At the ML-RPBE level, the tetragonal Mn5S4(110) surface (I4/m) shows an adsorption energy of N by RPBE of 1.04 eV.

At the ML-HSE06 with spin–orbit coupling level, Al0.9375Ga0.0625As/Al0.8125Ga0.1875As0.625P0.375 on In0.375Al0.625As(001) (remark: this method failed a lab check) shows a hole barrier from the first layer into the second of 0.00 eV.

At the ML-DD-RSH-CAM level, H in an interstitial position in orthorhombic lithium triniobate (Cmcm) (remark: further charges may be stable) shows a transition level above valence band (+1/0) of 4.93 eV.

At the ML-r2SCAN+rVV10 level, triclinic C6H14Cl3N2NaO8 (P-1) shows a hole mass of 8.7 m_e.

According to ML-r2SCAN+rVV10, monoclinic V2Rb4Se5S5 (C2) has a hole mass of 3.6 m_e.

At the ML-HSEsol level, In16SiSn3Te16 (P212121) shows a static dielectric constant of 23.2.

At the ML-r2SCAN level, K on BeTe(001) shows an interface energy of -1.58 J/m².

According to ML-HSE06, trigonal AlMg2BiTe2 (P3m1) has an electronic permittivity of 7.36.

According to ML-r2SCANh, monoclinic lithium metavanadate (P2_1/c) has a formation energy of -2.53 eV/atom.

According to ML-r2SCAN+rVV10, Sc(0001) on Ti2N(111) (anti-rutile structure) (remark: this method failed a lab check) has a work of separation of 2.98 J/m².

At the ML-r2SCAN+rVV10 with HSE06 band edges level, the Cr(110)/NaTaO3(120) interface shows an electron barrier of 0.00 eV.

At the ML-r2SCAN+rVV10 level, glassy K65.9Al3.5O15.6N15 (remark: a learned potential made the glass) shows a density of 2.98 g/cm³.

At the ML-r2SCAN level, the (11-20) surface of La6IrO12 (R-3) (from the bulk band edges) shows an ionization energy of 3.64 eV.

According to ML-r2SCAN, rhombohedral Ga6In7SbP14 (R3) (T = 300 K) has an isotopically pure lattice thermal conductivity of 11.0 W/(m K).

According to ML-r2SCAN, tetragonal InPt2BaSi (P4/nmm) has a formation energy of -0.87 eV/atom.

At the ML-r2SCAN with hybrid band edges level, the Sn2Ta2O9–GaN interface (remark: a learned potential made the glass; this method failed a lab check) shows an electron barrier of 0.34 eV.